## monoclinic GaHgCsTe$_{3}$ [C2/c]
ML-r²SCAN results
static dielectric constant ε$_{0}$: 13.8

## Sc3Mn7Bi7S15Br14 [C2/m]
ML-r²SCAN+rVV10 and PBEsol+U results
static dielectric constant ε$_{0}$: 21.6

## Hf3ZrTi4O16 [C2/c]
ML-HSE results
static dielectric constant ε$_{0}$: 34.4

## triclinic SmMgSe$_{2}$O$_{6}$Cl [P$\bar{1}$]
ML-r²SCAN+U and HSE06 results
static dielectric constant ε$_{0}$: 8.9